Learned estimates of DFT results for materials that may not exist (not first-principles results):

crystal	symmetry	method	remark	result
Co7Si12O24Cl14	P-3	ML-r2SCAN+U+rVV10	-	magnetisation 0.049 T
PdPt₃Sn₄	P3̄m1, no. 164	ML-r2SCAN	-	volume 20.3 Å³ per atom
V₂W₂N₃	R3̄m, no. 166	ML-r2SCAN	-	volume 10.11 Å³ per atom
PbCa2Br6	C2/m	ML-HSE06	-	predicted least direct gap with spin-orbit coupling 3.88 eV
amorphous Si44K30Na26 oxide	-	ML-r2SCAN with HSE06's shift	a learned potential made the glass; this method failed a lab check	refractive index at 633 nm 1.505
Pt6PdSn	Pm-3	ML-r2SCAN	-	interband ε2 (2 eV) 24.4
BaPdVF₇	P2₁/c, no. 14	ML-r2SCAN+U	-	distance to the next conduction band of its spin 0.00 eV
K₃Cr₃SnS₈	R3̄m, no. 166	ML-r2SCAN+rVV10	-	electron mass (in the ab plane) 0.48 m_e